Approximate values: calculated results with some random noise added.

In the case of a TiTe<sub>2</sub> contact to ML WSSe (S side down) (remark: this method failed a lab check: a barrier's change between two contacts, against spectra), the E<sub>c</sub> − E<sub>F</sub> at the interface from approximate r2SCAN+rVV10 with HSE06 band edges is about 1.0 eV.
At the approximate r2SCAN with HSE06 band edges level, the E<sub>c</sub> − E<sub>F</sub> at the interface for an Au/c-BN (001) Schottky junction (remark: this method failed its lab check) is about 3.57 eV.
Next is a Sc<sub>2</sub>Sb/Si (110) Schottky junction (remark: this method failed its lab check), where approximate r2SCAN with HSE06 band edges puts the E<sub>c</sub> − E<sub>F</sub> at the interface at about 0.26 eV.
When the Ta<sub>2</sub>AlC (0001)/monoclinic HfZrO<sub>4</sub> (001) [ferroelectric hafnia (100)] interface (remark: this method failed a lab check: a barrier's change between two metals on one substrate) is treated with approximate r2SCAN+rVV10 with HSE06 band edges, the E<sub>c</sub> − E<sub>F</sub> at the interface is about 1.77 eV.
We report the approximate r2SCAN+rVV10 with HSE06 band edges E<sub>c</sub> − E<sub>F</sub> at the interface for the Gd<sub>2</sub>BiO<sub>2</sub> (103)/LaCuO<sub>2</sub> (01-12) interface (remark: this method failed a lab check: a barrier's change between two metals on one substrate; 4f levels left out) as 1.69 eV.
Approximate r2SCAN+rVV10 with HSE06 band edges E<sub>c</sub> − E<sub>F</sub> at the interface for the TiAl<sub>3</sub> (112)/t-ZrO<sub>2</sub> (100) interface (remark: this method failed a lab check: a barrier's change between two metals on one substrate): about 1.42 eV.
